Machine-learning estimates, not calculations

Calculations on the Bi₂MgO₆(100)/SiO₂(001) [P4₁2₁2] interface with estimated r2SCAN+rVV10 yield a work of separation (WoS) of 2.31 J/m². Calculations on the CoGe₂(110)/Sb₂Se₃(100) interface with estimated r2SCAN+rVV10 (remark: this method failed a lab check: work of separation) yield a work of separation (WoS) of 1.01 J/m². With estimated r2SCAN+rVV10, we obtain for the MnPd(001)/Ba₂PCl(101̄4) interface (remark: this method failed a lab check: work of separation) a work of separation (WoS) of 1.24 J/m². Calculations on the Pd(110)/PrScO₃(100) interface with estimated r2SCAN+rVV10 (remark: this method failed a lab check: work of separation) yield a work of separation (WoS) of 1.95 J/m². With estimated r2SCAN+rVV10, we obtain for the tetragonal MoO₂(100)/ZrAl₃(001) interface a work of separation (WoS) of 2.44 J/m². Calculations on the YGe₃(001)/GdVO₄(110) interface with estimated r2SCAN+rVV10 (remark: this method failed a lab check: work of separation) yield a work of separation (WoS) of 1.01 J/m². Calculations on the TaP(103)/BiO₂(111) interface with estimated r2SCAN+rVV10 (remark: this method failed a lab check: work of separation) yield a work of separation (WoS) of 3.12 J/m². Calculations on the Nb₅Se₄(100)/SrAs(101̄0) interface with estimated r2SCAN+rVV10 (remark: this method failed a lab check: work of separation) yield a work of separation (WoS) of 0.82 J/m². With estimated r2SCAN+rVV10, we obtain for P4/mmm FePt(001) on Fd-3m LaMg2(100) a work of separation (WoS) of 3.5 J/m². Calculations on the TaSi₂(101̄1)/RuSi(100) interface with estimated r2SCAN+rVV10 (remark: this method failed a lab check: work of separation) yield a work of separation (WoS) of 3.51 J/m². Calculations on R-3m PtTe(0001) on R-3m PtCoO2(01-12) with estimated r2SCAN+rVV10 yield a work of separation (WoS) of 0.92 J/m². Calculations on the tetragonal BaTiO₃(110)/LaFeO₃(100) interface with estimated r2SCAN+rVV10 yield a work of separation (WoS) of 3.03 J/m². Calculations on the Co₂Si(101)/PtGe₂(110) interface with estimated r2SCAN+rVV10 yield a work of separation (WoS) of 3.09 J/m². Calculations on the trigonal La₂O₃(011̄1)/TbPO₄(100) interface with estimated r2SCAN+rVV10 yield a work of separation (WoS) of 1.14 J/m². Calculations on Pmmn Cu3Sn(100) on Pm-3m NbIr3(111) with estimated r2SCAN+rVV10 yield a work of separation (WoS) of 4.07 J/m². Calculations on the Ta₂AlC(0001)/SrMg(100) interface with estimated r2SCAN+rVV10 yield a work of separation (WoS) of 2.64 J/m². Calculations on the Mn₂Au(103)/Zr(0001) interface with estimated r2SCAN+rVV10 yield a work of separation (WoS) of 3.35 J/m². With estimated r2SCAN+rVV10, we obtain for R-3m Sr2NBr(0001) on P41212 TeO2(110) a work of separation (WoS) of 0.65 J/m². With estimated r2SCAN+rVV10, we obtain for the Cr(110)/Hf₅Te₄(110) interface a work of separation (WoS) of 2.01 J/m². With estimated r2SCAN+rVV10, we obtain for F-43m InP(110) on P4/nmm PbClF(001) a work of separation (WoS) of 0.4 J/m². With estimated r2SCAN+rVV10, we obtain for the Zr₂Ni(110)/Li₃Sb(111) interface (remark: this method failed a lab check: work of separation) a work of separation (WoS) of 1.53 J/m². Calculations on the MgCl₂(0001)/AgAlTe₂(103) interface with estimated r2SCAN+rVV10 yield a work of separation (WoS) of 0.15 J/m². With estimated r2SCAN+rVV10, we obtain for the HfMo₂(111)/IrO₂(101) interface a work of separation (WoS) of 5.85 J/m². With estimated r2SCAN+rVV10, we obtain for the Pt₂Ge(101̄1)/P(010) interface (remark: this method failed a lab check: work of separation) a work of separation (WoS) of 1.52 J/m². Calculations on the FeNi₃(111)/bcc W(111) interface with estimated r2SCAN+rVV10 yield a work of separation (WoS) of 4.81 J/m². With estimated r2SCAN+rVV10, we obtain for the TaSe₃(101̄)/Ir₂Si(001) interface a work of separation (WoS) of 1.04 J/m². With estimated r2SCAN+rVV10, we obtain for I4/mmm Hf3Te2(001) on Cmcm HfSi2(010) a work of separation (WoS) of 1.66 J/m². With estimated r2SCAN+rVV10, we obtain for the LaMg₃(111)/ScPt(110) interface a work of separation (WoS) of 2.1 J/m². With estimated r2SCAN+rVV10, we obtain for the NbIr₃(111)/PtSe₂(0001) interface a work of separation (WoS) of 1.95 J/m². Calculations on the Zr₃AlN(001)/triclinic HfZrO₄(110) [baddeleyite (110)] interface with estimated r2SCAN+rVV10 (remark: this method failed a lab check: work of separation) yield a work of separation (WoS) of 2.18 J/m². Calculations on the SrTl(111)/NiSb₂(010) interface with estimated r2SCAN+rVV10 yield a work of separation (WoS) of 1.74 J/m². Calculations on Sc(0001) on Ta-ended TaN(10−12) (tungsten carbide structure) with estimated r2SCAN+rVV10 (remark: this method has passed no lab check, and failed one on pairs that react) yield an interfacial cleavage energy of 3.41 J/m².